Approximate values from a learned model for possibly hypothetical materials.

Crystal & Space group & Case & Theory & Remark & Result \\
\hline
amorphous titanium-antimony-tellurium-selenium (17 at.% Ti, 27 at.% Sb, 27 at.% Te and 29 at.% Se) & - & - & ML-r²SCAN+rVV10 & a learned potential made the glass & density 5.31 g/cm³ \\
Bi & C2/m & dilute V solute & ML-r²SCAN+rVV10 & - & solution energy E_sol (elemental solute reference) 1.26 eV \\
Mn6Y2S9 & P-31m & (10-10) surface & ML-r2SCAN & - & IP 5.46 eV \\
tetragonal SrIr4Si2 & No. 136 & - & ML-r2SCAN & - & plasma energy ħω_p 3.46 eV \\
MoAu/a-SiO2 interface & - & - & ML-r2SCAN & a learned potential made the glass & unrelaxed interfacial separation energy per unit area 0.21 J/m² \\
zinc oxide (11-20)/Cu2ZnGeTe4(001) heterostructure & - & - & ML-r²SCAN+rVV10 with HSE06 band edges & - & valence-band offset (ZnO minus Cu2ZnGeTe4) -1.86 eV \\
HfZr2Ni4Sb4 & P-42m & Sb on Hf's site & ML-HSE06 & further charges may be stable & (0/+) level relative to the valence band maximum 0.69 eV \\
Al0.875Ga0.125As/Si0.625Ge0.3125Sn0.0625 heterojunction, pseudomorphic on Si0.59375Ge0.40625(001) & - & - & ML-HSE06 + spin-orbit coupling & this method failed a lab check & valence-band offset (Al0.875Ga0.125As minus Si0.625Ge0.3125Sn0.0625) -0.58 eV \\
cubic palladium & No. 225 & isolated Mn solute atom & ML-r2SCAN & - & solution energy E_sol (elemental solute reference) -1.64 eV \\
amorphous Ta26.3Mg3.9O69.7 & - & - & ML-r²SCAN+rVV10 & a learned potential made the glass & formation energy per atom -3.03 eV atom⁻¹ \\
monoclinic Pd8Ge2Sb & No. 12 & - & ML-r2SCAN & - & predicted band gap 0.00 eV \\
ZnIn2HfO6 & R3 & O migration by the vacancy mechanism, charge: -2, path: the easiest & ML-HSE06 on a learned potential's paths & - & migration barrier 0.95 eV \\
silver(001) deposited on Mo-terminated trimolybdenum silicide (110) & - & - & ML-r²SCAN+rVV10 & this method failed a lab check & interfacial cleavage energy 2.76 J/m² \\
triclinic TiP2MoO10 & No. 2 & - & ML-r²SCAN+U & - & elastic shear modulus 42.3 GPa \\
monoclinic Mn2CrSe6 & No. 12 & - & ML-r²SCAN+rVV10 & - & predicted band gap 0.00 eV \\
La0.5Bi0.5Al0.5Sc0.5O3/Ca0.5Pb0.5ZrO3 on Ba0.5Pb0.5Sn0.5Ti0.5O3(001) & - & - & an ML model of a dielectric-dependent hybrid + spin-orbit coupling & this method failed a lab check & valence-band offset (La0.5Bi0.5Al0.5Sc0.5O3 minus Ca0.5Pb0.5ZrO3) -0.59 eV \\
monoclinic TlMgPO4 & No. 4 & - & ML-r2SCAN & - & K_0 36.9 GPa \\
triclinic CaTi7MnGe2 & No. 2 & - & ML-r2SCAN & - & formation enthalpy -0.30 eV atom⁻¹ \\
triclinic C34H32CoN6O6 & No. 2 & - & ML-HSE06+D3 & - & predicted band gap 3.34 eV \\
1L-HfS2/osmium(0001) & - & - & ML-r²SCAN+rVV10 with HSE06 band edges & this method failed a lab check & Φ_Bn 0.44 eV \\
trigonal CdIBr & No. 156 & - & ML-r²SCAN+rVV10 & - & elastic shear modulus 9.3 GPa \\
tetragonal ordered In0.5Ga0.5Pb & No. 129 & - & ML-r2SCAN & - & formation enthalpy 0.10 eV atom⁻¹ \\
monoclinic SbOF3 (101) & No. 11 & - & ML-r²SCAN+rVV10 & - & γ_surf 0.20 J/m² \\
amorphous Ta13.6Si13.2Al9.9O39.2N24 & - & - & ML-HSE06 & a learned potential made the glass & predicted band gap (tail states included) 3.43 eV \\
1L-PdS2/molybdenum(111) & - & - & ML-r²SCAN+rVV10 & - & unrelaxed separation energy per unit area 5.35 J/m² \\
monoclinic CsLiBeCl4 & No. 11 & - & ML-r²SCAN+rVV10 & - & electron band mass 0.46 mₑ \\
orthorhombic La3NbO7 (011) & No. 63 & - & ML-r2SCAN & - & IP 5.95 eV \\
amorphous Si26.2Sc9.7O58.3N5.8 & - & - & ML-r2SCAN & a learned potential made the glass & formation energy per atom -2.90 eV atom⁻¹ \\
LaBiO2I2 & P4mm & - & ML-r2SCAN & - & elastic shear modulus 18.3 GPa \\
ZrNi2Ga on InGaAs2(110) & - & - & ML-r2SCAN & - & areal energy density of the interface 0.39 J/m² \\
Mg2Zn8P & P4/mmm & - & ML-r2SCAN & - & K_0 70 GPa \\
amorphous Al21.6La8.3Si5.7Ta2.3O62 & - & - & an ML model of a learned potential & - & density 4.11 g/cm³ \\